monoclinic Mg12AlIn3 (C2/m) by ML-r2SCAN → interband ε2 (5 eV) 0.88
monoclinic RhPdP (C2) by ML-r2SCAN → elastic constant (C13) 157 GPa
orthorhombic Sr6Ca6Hf3Mn4O26 (Immm) by ML-HSE06 → reflectance below the gap 0.132
trigonal Mg2PtZn6 (P-3m1) by ML-r2SCAN → interband ε2 (5 eV) 3.93
monoclinic MgWO4 (C2/m), H interstitial (H_i) by ML-r2SCAN with HSE06 band edges (remark: further charges may be stable) → transition level below conduction band (+1/0) 1.76 eV
monoclinic CrTaTe4 (P2/m) by ML-r2SCAN+rVV10 → estimated band gap with spin-orbit coupling 0.00 eV
trigonal RaMoSbO6 (P312) by ML-r2SCAN+U → magnetic moment 0.011 μB per atom
Ca20Cu7SiAu4 (I4/mmm) by ML-r2SCAN → elastic constant (C13) 25 GPa